# Predictions of a model fitted to DFT for materials that may not exist

| compound | space group | functional | plasmonic quality −ε1/ε2 at 633 nm |
|---|---|---|---|
| Ca3Au3Zn | R3 | ML-r2SCAN meta-GGA | 0.8 |
| NiIrSi<sub>2</sub> | Cmcm | ML-r2SCAN meta-GGA | 0.0 |